Learned estimates of DFT results for known or invented materials (not first-principles results).

## LiLaThAg$_{2}$Te$_{2}$O$_{3}$ [Cmcm]
ML-r²SCAN+rVV10 results
energy of formation including the spin-orbit interaction: -2.25 eV/atom

## Mg$_{4}$MnZn$_{3}$ [P4/mmm]
ML-r2SCAN meta-GGA results
energy of formation including the spin-orbit interaction: -0.04 eV/atom